Estimated by a model fitted to DFT

{"compound": "delafossite PtCoO2(01-12) with a NaCl-type InTe(110) overlayer", "method": "ML-r2SCAN+rVV10", "work of interfacial separation [J/m^2]": 1.3}
{"compound": "Al(111) on SrMoO4(112) (scheelite structure)", "method": "ML-r2SCAN+rVV10", "remark": "this method failed a lab check: a work of adhesion's change between two substrates", "work of separation (WoS) [J/m^2]": 0.7}
{"compound": "hexagonal Sm(0001) with a β-DyH2(110) overlayer", "method": "ML-r2SCAN+rVV10", "work of interfacial separation [J/m^2]": 1.7}
{"compound": "trigonal La2O3(0001) with a trigonal SrSb2O6(10-11) overlayer", "method": "ML-r2SCAN+rVV10", "work of interfacial separation [J/m^2]": 1.5}